{"formula": "CaS3Si", "sg": "Pnma", "case": "Al dopant on a Si site", "xc": "ML-r2SCAN with HSE06 band edges", "remark": "further charges may be stable", "transition level above valence band (0/-1) [eV]": 0.52}
{"formula": "Sr3B2S6", "sg": "C2/c", "case": "Si on B's site", "xc": "ML-r2SCAN with HSE06 band edges", "remark": "further charges may be stable", "transition level above valence band (0/-1) [eV]": 2.19}
{"formula": "bytízite (Cu3SbSe3)", "case": "P dopant on a Sb site", "xc": "ML-HSE06", "remark": "further charges may be stable", "transition level above valence band (0/-1) [eV]": 0.92}
{"formula": "DyO2Rb", "sg": "R-3m", "case": "Ga dopant on an O site", "xc": "ML-HSE06", "remark": "further charges may be stable; 4f levels left out", "transition level above valence band (0/-1) [eV]": 3.63}
{"formula": "WS2", "sg": "P63/mmc", "case": "interstitial H", "xc": "ML-r2SCAN+rVV10 with HSE06 band edges", "remark": "further charges may be stable", "transition level above valence band (0/-1) [eV]": 1.32}
{"formula": "Ca3ZrGe2O9", "sg": "P21/c", "case": "Er on Zr's site", "xc": "ML-r2SCAN with HSE06 band edges", "remark": "further charges may be stable; 4f levels left out", "transition level above valence band (0/-1) [eV]": 1.28}
{"formula": "O6Sc2Se6W3", "sg": "Pbcn", "case": "Fe dopant on a Sc site", "xc": "ML-r2SCAN with HSE06 band edges", "remark": "further charges may be stable", "transition level above valence band (0/-1) [eV]": 1.07}
{"formula": "Ca3PoO6", "sg": "R-3", "case": "interstitial Po", "xc": "ML-HSE06", "remark": "further charges may be stable", "transition level above valence band (0/-1) [eV]": 3.09}